Predictions of a model fitted to DFT for real and hypothetical materials (not simulated directly).

Pbam PbZrO3(001)/R-3c Al2O3(01-12) heterostructure; ML-r2SCAN+rVV10 with HSE06 band edges; valence band offset (PbZrO3 relative to Al2O3): 0.87 eV
P6_3/mmc Ru(0001)/C2/m In2Si2O7(110) contact; ML-r2SCAN+rVV10 with HSE06 band edges (remark: this method failed a lab check); n-SBH: 0.90 eV
Ga(010)/NaTaO3(010) interface; ML-r2SCAN+rVV10 with HSE06 band edges; n-SBH: 0.34 eV
Rh(001)/HfGeO4(001) interface; ML-r2SCAN+rVV10 with HSE06 band edges; n-SBH: 2.39 eV
CeZrGe (space group Cmcm); ML-r2SCAN; bulk modulus B: 73 GPa
Ta3B4 contact to Ge(111); ML-r2SCAN; interface energy per unit area: 1.69 J/m^2
InBr2Cl7 (space group Fmm2); ML-r2SCAN+rVV10; G: 5.3 GPa
Ni9Zn2Si (space group P4/mmm); ML-r2SCAN; G: 90 GPa
Ca3ZnGe3(001) surface (space group C2/m); ML-r2SCAN; surface energy per unit area: 0.75 J/m^2
Ca2MgZr2TiO9 (space group R3m); ML-r2SCAN; bulk modulus B: 153 GPa
Li2MgBe4Ge4Cl12O8 (space group P2_1/m), temperature: 300; ML-r2SCAN; isotropic average of the lattice thermal conductivity tensor at 300 K without isotopic disorder (phonon Boltzmann equation, r2SCAN meta-GGA): 1.21 W m⁻¹ K⁻¹
In2TeS5 (space group P1); ML-r2SCAN+rVV10, without spin-orbit coupling, over all directions; CBM effective mass: 1.08 m_0
Cu5Ag2In2 (space group C2/m); ML-r2SCAN; intraband plasma frequency: 7.24 eV
Na2CoSe2 (space group Cmc2_1), temp. 300 K; ML-r2SCAN; isotopically pure κph: 1.42 W m⁻¹ K⁻¹
R-3m PdCoO2(01-12)/Fm-3m MgO(100) contact; ML-r2SCAN+rVV10 with HSE06 band edges (remark: this method failed a lab check); n-SBH: 3.99 eV
Re(0001)/Ca-ended CaSnO3(010) interface; ML-r2SCAN+rVV10 with HSE06 band edges; n-SBH: 0.36 eV